triclinic Bi17LuO36Sc6 (P1), (100) face, from the bulk band edges
functional: ML-HSE06 hybrid DFT
VBM depth below vacuum: 5.62 eV

orthorhombic RuGa2(111) on hexagonal lead iodide (0001) [4H polytype]
functional: ML-r²SCAN+rVV10 with HSE06 band edges
VBM of RuGa2 relative to PbI2: 2.65 eV

monoclinic Ba3O10RhVY2 (P2)
functional: ML-r2SCAN meta-GGA
remark: without LO-TO splitting
ω_max(Γ): 763 cm-1

crystalline Lu3TcC4 on a-ZrO2
functional: ML-r2SCAN meta-GGA
remark: a learned potential made the glass
work of separation with slabs frozen at the interface geometry: 3.40 J/m²

NaTa0.25Sb0.75O3/potassium tantalate heterojunction, pseudomorphic on LaGaO3(001)
functional: an ML model of a dielectric-dependent hybrid with spin–orbit coupling
remark: this method failed a lab check
VBM of NaTa0.25Sb0.75O3 relative to KTaO3: -0.47 eV

monoclinic Al2GaLaPtSc (C2/m)
functional: ML-r2SCAN meta-GGA
formation energy from the elements: -0.89 eV/atom

SrSnO3/KTa0.75Sb0.25O3 on SrTiO3(001)
functional: an ML model of a dielectric-dependent hybrid with spin–orbit coupling
remark: this method failed a lab check
VBM of SrSnO3 relative to KTa0.75Sb0.25O3: -0.14 eV

amorphous Si43Ga11Se46
functional: ML-r²SCAN+D3
remark: a learned potential made the glass
ΔE_form: -0.29 eV/atom

Ta5As4 on Si(110), with segregated In
functional: ML-r2SCAN meta-GGA
interfacial energy σ: 1.19 J/m²

rhombohedral elemental bismuth (Bi) (R-3m), Ag as a dilute alloying solute
functional: ML-r²SCAN+rVV10
solution energy relative to the elemental solute: 1.09 eV

CsK2VSe4 (Pnma)
functional: ML-r²SCAN+rVV10
electron effective mass: 2.9 m_e

La2Zr3Al2Ge8Au4 (P-4m2)
functional: ML-r2SCAN meta-GGA
formation energy from the elements: -0.60 eV/atom

amorphous Be2Ta2O7 on GaP
functional: ML-r²SCAN with hybrid band edges
remark: a learned potential made the glass; this method failed a lab check
conduction band offset (CBO, Be2Ta2O7 minus GaP): 1.05 eV

Fd-3m MgAl2O4(100) on R-3m CsICl2(12-32)
functional: ML-r²SCAN+rVV10 with HSE06 band edges
VBM of MgAl2O4 relative to CsICl2: -1.48 eV

melt-quenched amorphous Si–Zn–O–N (30.1 at.% Si, 12.9 at.% Zn, 25.1 at.% O and 31.9 at.% N)
functional: ML-r²SCAN+rVV10
remark: a learned potential made the glass
elastic modulus (E): 146 GPa

monoclinic C10H8O6Pb (C2/c), (010) face
functional: ML-r²SCAN+rVV10
surface formation energy: 0.24 J/m²